Estimated by a model fitted to DFT

Ti (0001)/AgScSe2 (10-10) by ML-estimated r2SCAN+rVV10 (remark: this method failed a lab check: work of separation) => ideal work of separation 2.67 J m-2
CaSO4 (100)/Ge4As2Te7 (0001) by ML-estimated r2SCAN+rVV10 => ideal work of separation 0.24 J m-2
Fm-3m Yb(100) on P-3m1 MgI2(0001) by ML-estimated r2SCAN+rVV10 (remark: this method failed a lab check: work of separation) => ideal work of separation 0.34 J m-2
V2AlC (0001)/Ag3Sn (001) by ML-estimated r2SCAN+rVV10 => ideal work of separation 3.45 J m-2
TiB (001)/FeAs2 (001) by ML-estimated r2SCAN+rVV10 (remark: this method failed a lab check: work of separation) => ideal work of separation 3.47 J m-2
RuB2 (100)/CaCl2 (110) by ML-estimated r2SCAN+rVV10 (remark: this method failed a lab check: work of separation) => ideal work of separation 0.58 J m-2
Li(110) on WO3(010) (monoclinic tungsten trioxide structure) by ML-estimated r2SCAN+rVV10 (remark: this method failed a lab check: a work of adhesion's change between two substrates) => ideal work of separation 2.69 J m-2
Au (110)/ScPt3 (111) by ML-estimated r2SCAN+rVV10 => ideal work of separation 2.84 J m-2
W2C (101)/Bi4Te3 (10-11) by ML-estimated r2SCAN+rVV10 (remark: this method failed a lab check: work of separation) => ideal work of separation 2.17 J m-2
Nb3Ge (110)/InAs (110) by ML-estimated r2SCAN+rVV10 (remark: this method failed a lab check: work of separation) => ideal work of separation 2.79 J m-2
Ti5Si3 (0001)/hexagonal La (0001) by ML-estimated r2SCAN+rVV10 => ideal work of separation 2.59 J m-2
Ta-terminated CuAl2-type Ta2B (001) covered by Cd (0001) by ML-estimated r2SCAN+rVV10 (remark: this method has passed no lab check, and failed one on pairs that react) => ideal work of separation 2.6 J m-2
P3121 Te(10-10) on I41/amd YPO4(100) by ML-estimated r2SCAN+rVV10 => ideal work of separation 0.33 J m-2
P4mm BaTiO3(100) on R-3m Ca2AsI(10-14) by ML-estimated r2SCAN+rVV10 => ideal work of separation 1 J m-2
rock salt-type SrO (110) covered by Ba (110) by ML-estimated r2SCAN+rVV10 (remark: this method failed a lab check: a work of adhesion's change between two substrates) => ideal work of separation 1.09 J m-2
TaAs (001)/Hf3Si2 (110) by ML-estimated r2SCAN+rVV10 => ideal work of separation 4.32 J m-2
Si-terminated X1 oxyorthosilicate-type La2SiO5 (010) covered by Ba (110) by ML-estimated r2SCAN+rVV10 (remark: this method failed a lab check: a work of adhesion's change between two substrates) => ideal work of separation 0.88 J m-2
LiPd (10-10)/hexagonal CdS (11-20) by ML-estimated r2SCAN+rVV10 (remark: this method failed a lab check: work of separation) => ideal work of separation 1.55 J m-2
Cs (100)/PbSe (100) by ML-estimated r2SCAN+rVV10 (remark: this method failed a lab check: work of separation) => ideal work of separation 0.49 J m-2
V(110) on LiTaO3(11−20) (lithium niobate structure) by ML-estimated r2SCAN+rVV10 (remark: this method failed a lab check: a work of adhesion's change between two substrates) => ideal work of separation 2.83 J m-2
In (001)/Pt2Ge (10-11) by ML-estimated r2SCAN+rVV10 => ideal work of separation 2.58 J m-2
Ta2Se3 (10-1)/cubic TaN (100) by ML-estimated r2SCAN+rVV10 => ideal work of separation 1.24 J m-2
Nb3Sn (100)/Bi2GeTe4 (0001) by ML-estimated r2SCAN+rVV10 (remark: this method failed a lab check: work of separation) => ideal work of separation 2.06 J m-2
Fm-3m Ir(111) on Pn-3m SiC2N4(100) by ML-estimated r2SCAN+rVV10 (remark: this method failed a lab check: work of separation) => ideal work of separation 1.11 J m-2
Au (111)/Li (110) by ML-estimated r2SCAN+rVV10 => ideal work of separation 2.38 J m-2
ZrGeO4 (112)/YPO4 (100) by ML-estimated r2SCAN+rVV10 => ideal work of separation 1.86 J m-2
P-3c1 Mg4Nb2O9(0001) on Fm-3m Mg2Si(111) by ML-estimated r2SCAN+rVV10 => ideal work of separation 1.13 J m-2
Ba2TiSi2O8 (100)/ZnTiO3 (0001) by ML-estimated r2SCAN+rVV10 => ideal work of separation 1.01 J m-2
TaB2 (0001)/Bi (0001) by ML-estimated r2SCAN+rVV10 => ideal work of separation 1.55 J m-2
TaGe2 (10-10)/Ti4O5 (101) by ML-estimated r2SCAN+rVV10 => ideal work of separation 3.12 J m-2
PdHg (110)/LiPd (10-10) by ML-estimated r2SCAN+rVV10 => ideal work of separation 2.41 J m-2
Ti (0001)/AlGaN2 (010) [wurtzite (10-10)] by ML-estimated r2SCAN+rVV10 (remark: this method failed a lab check: work of separation) => ideal work of separation 3.39 J m-2